Learned estimates of DFT results for known or invented materials (not simulated directly).

Formula & Space group & Theory & Remark & Result \\
\hline
Y2In on a Ge(110) substrate & - & ML-r2SCAN meta-GGA & - & specific interface energy γi -1.39 J/m2 \\
BaC2 (barium carbide) & I4/mmm, No. 139 & ML-r2SCAN+rVV10 & - & formation energy from the elements -0.13 eV per atom \\
Sr2Si(100) [Pnma] with a HfSi(001) [Pnma] overlayer, fit 2 & - & ML-r2SCAN+rVV10 with HSE06 band edges & this method failed a lab check & n-type Schottky barrier height 0.29 eV \\
V(110) on KCl(001) (rock salt structure) & - & ML-r2SCAN+rVV10 with HSE06 band edges & - & n-type Schottky barrier height 1.43 eV \\